Formula, Functional, Remark, Ev(first layer) - Ev(second layer) [eV]
InGaP (In fraction 0.5625)/In0.1875Al0.8125As0.4375P0.5625 heterojunction grown on Al0.9375Ga0.0625P0.75Sb0.25(110), ML-HSE06+SOC, this method failed a lab check, 0.26
GaN/In0.125Al0.625Ga0.25N heterojunction grown on AlN(0001), ML-HSE06+SOC, this method failed a lab check, 0.29